Estimates for ideal, clean interfaces

We ran estimated r²SCAN+rVV10 on hexagonal MoP(10-11) on top of tetragonal Nb21S8(100) and found that its work of separation W_sep is 3.78 J m-2.

We ran estimated r²SCAN+rVV10 on P4/mmm Sr2Nb5O9(001) on F-43m ZnTe(110) (remark: this method failed a lab check: work of separation) and found that its work of separation W_sep is 0.7 J m-2.

When hexagonal Nd(0001) on top of orthorhombic Sr2Si(001) is calculated with estimated r²SCAN+rVV10 (remark: this method failed a lab check: work of separation), the work of separation W_sep is 1.23 J m-2.

When Cmcm HfGe2(001) on P-6m2 TaN(10-11) is calculated with estimated r²SCAN+rVV10, the work of separation W_sep is 3.45 J m-2.

When Ti(0001) on AlPO4(10−12) (berlinite structure) is calculated with estimated r²SCAN+rVV10 (remark: this method failed a lab check: a work of adhesion's change between two substrates), the work of separation W_sep is 2.38 J m-2.

We ran estimated r²SCAN+rVV10 on cubic ThSe(100) on top of cubic TiN(100) and found that its work of separation W_sep is 1.24 J m-2.

We ran estimated r²SCAN+rVV10 on P4/mmm BaNb4O6(100) on Amm2 BaTiO3(100) (remark: this method failed a lab check: work of separation) and found that its work of separation W_sep is 3.66 J m-2.

We ran estimated r²SCAN+rVV10 on hexagonal TaGe2(0001) on top of trigonal Li2CeP2(0001) (remark: this method failed a lab check: work of separation) and found that its work of separation W_sep is 1.12 J m-2.

When hexagonal Ti3AlC2(0001) on top of trigonal MgBe2N2(0001) is calculated with estimated r²SCAN+rVV10 (remark: this method failed a lab check: work of separation), the work of separation W_sep is 3.35 J m-2.

We ran estimated r²SCAN+rVV10 on Pbam Ca2SnO4(101) on F-43m YNiBi(100) and found that its work of separation W_sep is 1.21 J m-2.

When tetragonal InGaAs2(100) [zincblende (110)] on top of orthorhombic Sc2S3(001) is calculated with estimated r²SCAN+rVV10, the work of separation W_sep is 0.52 J m-2.

When cubic Nb(110) on top of cubic LaRh2(100) is calculated with estimated r²SCAN+rVV10, the work of separation W_sep is 3.86 J m-2.

We ran estimated r²SCAN+rVV10 on Fm-3m Ir(111) on C2/m In2Ge2O7(110) (remark: this method failed a lab check: work of separation) and found that its work of separation W_sep is 1.56 J m-2.

We ran estimated r²SCAN+rVV10 on orthorhombic NbB(001) on top of tetragonal MnPd(101) and found that its work of separation W_sep is 3.69 J m-2.

We ran estimated r²SCAN+rVV10 on Fm-3m LaTe(100) on Fd-3m Y2Ti2O7(100) (remark: this method failed a lab check: work of separation) and found that its work of separation W_sep is 1.2 J m-2.

We ran estimated r²SCAN+rVV10 on hexagonal Tc(0001) on top of orthorhombic IrGe(001) and found that its work of separation W_sep is 3.66 J m-2.